ML-r2SCAN meta-GGA predicts that CuTi4S8 (#216) (remark: without LO-TO splitting) has a highest optical phonon frequency at Γ of 397 cm-1. ML-r2SCAN meta-GGA gives Na3TaF8 (C2/c) (remark: without LO-TO splitting) a highest optical phonon frequency at Γ of 639 cm-1. ML-r2SCAN+rVV10 gives LiTlNpCl6 (#163) (remark: without LO-TO splitting) a highest optical phonon frequency at Γ of 330 cm-1. ML-r2SCAN meta-GGA gives Cs3PO4 (#62) (remark: without LO-TO splitting) a highest optical phonon frequency at Γ of 1008 cm-1. ML-r2SCANh predicts that Cs2Sc4O7 (P-31m) (remark: without LO-TO splitting) has a highest optical phonon frequency at Γ of 680 cm-1. ML-r2SCAN+rVV10 gives SrSb (#189) (remark: without LO-TO splitting) a highest optical phonon frequency at Γ of 173 cm-1. ML-r2SCAN+rVV10 predicts that Tm3Hg3SbSe3I6 (#156) (remark: without LO-TO splitting) has a highest optical phonon frequency at Γ of 220 cm-1. ML-r2SCAN meta-GGA gives SrCu(SeO3)2 (#15) (remark: without LO-TO splitting) a highest optical phonon frequency at Γ of 850 cm-1.